# Properties predicted by machine learning (not simulated directly)

ML-r2SCAN meta-GGA predicts that a dilute Ni solute in Pd [Fm-3m] has a heat of solution from its element of 0.03 eV.

ML-r2SCAN meta-GGA gives Sn and Si on each other's sites in YTi8Si7Sn7Ir [C2/c] (charge: 0) an energy to exchange two nearby atoms of 0.07 eV.

ML-r2SCAN meta-GGA predicts that GaGeH3CO3 [R3m] has a static dielectric constant of 4.89.

ML-r2SCAN with hybrid band edges predicts that Ge0.5Ta0.5O1.93N0.21 on GaN (remark: a learned potential made the glass; this method failed a lab check) has an electron barrier of 1.31 eV.